RbS2Se5Sn3Yb in P-1 was studied in ML-r2SCAN+rVV10, where its Im ε_inter at ħω = 1.25 eV equals 1.1.
SbN in Fm-3m was studied in ML-r2SCAN, where its Im ε_inter at ħω = 1.25 eV equals 17.
CdNiZn in Imma was studied in ML-r2SCAN, where its Im ε_inter at ħω = 1.25 eV equals 24.
Within ML-r2SCAN, Ag5Ba2Zn4 in C2/m is found to have an Im ε_inter at ħω = 1.25 eV of 29.
Fe2Mg3PdY3 in P-62m was studied in ML-r2SCAN, where its Im ε_inter at ħω = 1.25 eV equals 30.
Within ML-r2SCAN+rVV10, Br5C2La4 in Immm is found to have an Im ε_inter at ħω = 1.25 eV of 1.2.
Within ML-r2SCAN, P2YZr2 in P4/mbm is found to have an Im ε_inter at ħω = 1.25 eV of 24.
AgMg3Pt2 in Cmmm was studied in ML-r2SCAN, where its Im ε_inter at ħω = 1.25 eV equals 19.
Be6Co2GaMn23Zr in P4/mmm was studied in ML-r2SCAN, where its Im ε_inter at ħω = 1.25 eV equals 31.
V3MnNb2 in P6/mmm was studied in ML-r2SCAN, where its Im ε_inter at ħω = 1.25 eV equals 44.
Within ML-r2SCAN, Ga3Mn in Imm2 is found to have an Im ε_inter at ħω = 1.25 eV of 37.
SrZr in Pmmn was studied in ML-r2SCAN+rVV10, where its Im ε_inter at ħω = 1.25 eV equals 24.